ML-DFT (r2SCAN) gives SmAu3In7 intermetallic [#167] a plasma frequency of 3.79 eV. ML-r2SCAN+rVV10 predicts that P42/nmc ZrO2(001) on I-43d Sc4C3(110) (remark: this method failed a lab check) has a work of separation of 2.33 J/m². ML-RPBE predicts that a (100)-oriented surface of manganese aluminum phosphide MnAlP [#216] has an adsorption energy of N by RPBE of -0.21 eV. ML-DFT (r2SCAN) predicts that an amorphous SiO2/HfO2 gate stack with 50% Po–50% Sr oxide dipole layer (remark: a learned potential made the glass; this method failed a lab check; the HfO2 is largely crystalline) has a threshold shift of -1.093 V. ML-RPBE gives the (110) La4Sb3Te4V2 surface [#225] an adsorption energy of S by RPBE of -1.90 eV. ML-DFT (r2SCAN) predicts that a (10-11)-oriented surface of lanthanum hafnium iron germanide LaHf3Fe4Ge4 [#189] has a work function of 3.50 eV. ML-r2SCAN+rVV10 gives the tetragonal CuGaTe2 (110)/tetragonal AlGaAs2 (100) [zincblende (110)] interface, coincidence cell 2 (remark: this method failed a lab check) a work of separation of 1.38 J/m². ML-r2SCAN+rVV10 predicts that the Sc (0001)/monolayer α-In2Se3 (octahedral In down) junction has a unrelaxed work of separation of 6.59 J/m². ML-hybrid DFT (HSE06) gives the potassium sodium magnesium fluoride KNaMg2F6 [#5] an electronic permittivity of 1.88. ML-DFT (r2SCAN) gives InS2SbSe [#1] a shear modulus of 11.0 GPa. ML-r2SCAN+rVV10 predicts that weberite-type O7TaY3 [#20] has a shear modulus of 87 GPa. ML-DFT (r2SCAN) gives the calcium scandium titanium nitride Ca4ScTiN5 [#130] a formation energy of -1.44 eV per atom. ML-DFT (r2SCAN) predicts that a (114)-oriented surface of Zn3Hf13 intermetallic [#123] has a work function of 4.13 eV. ML-DFT (r2SCAN) gives Au2ZnAl intermetallic [#8] an estimated band gap of 0.00 eV. ML-DFT (r2SCAN) predicts that the barium gallium fluoride BaGaF5 [#58] (remark: without LO-TO splitting) has a highest zone-center phonon of 605 cm⁻¹. an ML model of the study of a defect (r2SCAN, against HSE06's band edges) gives an interstitial H atom in InSb (indium(III) antimonide) [#216] (remark: further charges may be stable) a defect's formation energy in mid-gap, under the growth that favours it of 1.61 eV.